Estimates, from a fitted model

For each compound: ML-estimated atomic volume Ω [Å³]; ML-estimated bulk modulus K [gigapascals]; ML-estimated Young's modulus [GPa]
Al2As6Ag3B12 | 13.0, 115, 169
TlCrC$_9$N$_3$F$_5$ | 16.0, 14.3, 19.7
Ge$_5$Cl$_{12}$ | 28, 12.8, 17.1
K$_3$VO$_4$F$_3$ | 15.4, 31.8, 37.9
calcium samarium titanium sulfide Ca$_{0.205}$Sm$_{0.793}$Ti$_{2.19}$S$_{1.81}$ | 18.1, 106, 139
lithium calcium aluminum oxide LiCaAlO$_3$ | 11.8, 91, 126
K$_5$InTeCl$_{12}$ | 29, 13.8, 17.3
Os$_7$SeC$_{19}$O$_{19}$ | 16.6, 21.5, 32.3
Dy2CuB8S16 | 19.2, 41.5, 55
TmSiAg$_2$ | 18.6, 95, 118
terbium nickel silicide TbNiSi (Pnma, orthorhombic) | 17.1, 110, 158
Sr$_5$Pb$_3$ intermetallic | 38, 30.3, 41.4
zinc aluminum germanide ZnAlGe | 17.7, 72, 72
SmNi₁₀Si₂ | 12.2, 180, 215
BaCrTi$_{0.6}$Si$_{3.4}$O$_{10}$ | 13.0, 115, 145
Tl2V2H2O7 | 14.5, 30.4, 32.5